Machine-learning estimates, not calculations

{"compound": "tetragonal Mo₅Si₃(110) deposited on skutterudite IrAs₃(110)", "method": "ML-predicted r²SCAN+rVV10", "remark": "this method failed a lab check: work of separation", "interfacial work of separation [J/m^2]": 3.12}
{"compound": "Pm-3m Cu3Au(100) on Fd-3m ZnGa2O4(100)", "method": "ML-predicted r²SCAN+rVV10", "remark": "this method failed a lab check: work of separation", "interfacial work of separation [J/m^2]": 1.94}
{"compound": "hexagonal Zr₅Si₃(101̄1) deposited on rhombohedral Sr₂NBr(101̄4)", "method": "ML-predicted r²SCAN+rVV10", "remark": "this method failed a lab check: work of separation", "interfacial work of separation [J/m^2]": 1.68}
{"compound": "B2 ThTe(110) deposited on orthorhombic perovskite YScO₃(001)", "method": "ML-predicted r²SCAN+rVV10", "remark": "this method failed a lab check: work of separation", "interfacial work of separation [J/m^2]": 1.88}
{"compound": "full-Heusler Co₂FeAl(110) deposited on orthorhombic ZrPtGe(001)", "method": "ML-predicted r²SCAN+rVV10", "interfacial work of separation [J/m^2]": 3.59}
{"compound": "layered hexagonal MgMoN₂(101̄2) deposited on rhombohedral double perovskite Ba₂BiSbO₆(011̄2)", "method": "ML-predicted r²SCAN+rVV10", "interfacial work of separation [J/m^2]": 0.98}
{"compound": "I4/mmm Ba2PbO4(001) on Ibam Ba2ZnAs2(010)", "method": "ML-predicted r²SCAN+rVV10", "interfacial work of separation [J/m^2]": 0.68}
{"compound": "body-centered cubic Na(110) deposited on body-centered cubic W(100)", "method": "ML-predicted r²SCAN+rVV10", "interfacial work of separation [J/m^2]": 1.33}
{"compound": "Pnma Ru4Si3(010) on Fd-3m YNi2(111)", "method": "ML-predicted r²SCAN+rVV10", "interfacial work of separation [J/m^2]": 3.42}
{"compound": "α-Co₂Si(100) deposited on cubic TbHg(110)", "method": "ML-predicted r²SCAN+rVV10", "interfacial work of separation [J/m^2]": 3.47}
{"compound": "Ca(001)–TiB(101) interface", "method": "ML-predicted r²SCAN+rVV10", "remark": "this method has passed no lab check, and failed one on pairs that react", "interfacial work of separation [J/m^2]": 2.23}
{"compound": "L12 ScRh₃(100) deposited on tetragonal TaMoN(001)", "method": "ML-predicted r²SCAN+rVV10", "interfacial work of separation [J/m^2]": 3.11}
{"compound": "Im-3 IrAs3(100) on I4/mmm Ba2ZnN2(001)", "method": "ML-predicted r²SCAN+rVV10", "interfacial work of separation [J/m^2]": 1.27}
{"compound": "TiSi₂(010) [Cmcm] deposited on A15 Cr₃Si(100)", "method": "ML-predicted r²SCAN+rVV10", "interfacial work of separation [J/m^2]": 3.91}
{"compound": "I4/mcm CuAl2(101) on F-43m YPtSb(110)", "method": "ML-predicted r²SCAN+rVV10", "remark": "this method failed a lab check: work of separation", "interfacial work of separation [J/m^2]": 2.04}
{"compound": "rock-salt NbN(100) deposited on orthorhombic YSi(001)", "method": "ML-predicted r²SCAN+rVV10", "interfacial work of separation [J/m^2]": 1.64}
{"compound": "trigonal MgBe₂N₂(0001) deposited on hexagonal perovskite Ba₅Ta₄O₁₅(0001)", "method": "ML-predicted r²SCAN+rVV10", "interfacial work of separation [J/m^2]": 0.8}
{"compound": "hexagonal LaGa₂(0001) deposited on tetragonal Ti₅Te₄(110)", "method": "ML-predicted r²SCAN+rVV10", "interfacial work of separation [J/m^2]": 1.52}
{"compound": "rhombohedral NaYS₂(101̄4) deposited on tetragonal LiOH(001)", "method": "ML-predicted r²SCAN+rVV10", "interfacial work of separation [J/m^2]": 0.52}
{"compound": "rhombohedral RbLaS₂(0001) deposited on rhombohedral Fe₂O₃(0001)", "method": "ML-predicted r²SCAN+rVV10", "interfacial work of separation [J/m^2]": 0.6}
{"compound": "rutile-type IrO₂(110) deposited on tetragonal TiAl(001)", "method": "ML-predicted r²SCAN+rVV10", "interfacial work of separation [J/m^2]": 6.15}
{"compound": "Fd-3m MgAl2O4(100) on P-4m2 Ga2AsP(001) [zincblende (100)]", "method": "ML-predicted r²SCAN+rVV10", "interfacial work of separation [J/m^2]": 2.04}
{"compound": "CuAu-I-type MnPt(101) deposited on hexagonal YB₂(101̄1)", "method": "ML-predicted r²SCAN+rVV10", "interfacial work of separation [J/m^2]": 2.93}
{"compound": "Cu(111)–MgO(110) interface", "method": "ML-predicted r²SCAN+rVV10", "remark": "this method failed a lab check: a work of adhesion's change between two substrates", "interfacial work of separation [J/m^2]": 1.59}
{"compound": "Hf(0001)–TaSi₂(101̄1) interface", "method": "ML-predicted r²SCAN+rVV10", "remark": "this method has passed no lab check, and failed one on pairs that react", "interfacial work of separation [J/m^2]": 3.92}
{"compound": "Fm-3m Ag(111) on I4/mmm SrGa4(103)", "method": "ML-predicted r²SCAN+rVV10", "interfacial work of separation [J/m^2]": 1.59}
{"compound": "cubic AlAs(110) deposited on orthorhombic Sb₂Se₃(101)", "method": "ML-predicted r²SCAN+rVV10", "interfacial work of separation [J/m^2]": 0.84}
{"compound": "Fm-3m Au(111) on I4/mmm SnF4(001)", "method": "ML-predicted r²SCAN+rVV10", "remark": "this method failed a lab check: work of separation", "interfacial work of separation [J/m^2]": 0.32}
{"compound": "cubic LaMg(110) deposited on full-Heusler Co₂FeSi(110)", "method": "ML-predicted r²SCAN+rVV10", "interfacial work of separation [J/m^2]": 3}
{"compound": "trigonal SnSe₂(0001) deposited on orthorhombic BaCO₃(100)", "method": "ML-predicted r²SCAN+rVV10", "interfacial work of separation [J/m^2]": 0.25}
{"compound": "Rh(001)–Ti-terminated Ti₂AlC(0001) interface", "method": "ML-predicted r²SCAN+rVV10", "remark": "this method has passed no lab check, and failed one on pairs that react", "interfacial work of separation [J/m^2]": 6.51}
{"compound": "W5Si3-type V₅Si₃(101) deposited on δ-TaNi₃(100)", "method": "ML-predicted r²SCAN+rVV10", "interfacial work of separation [J/m^2]": 4.91}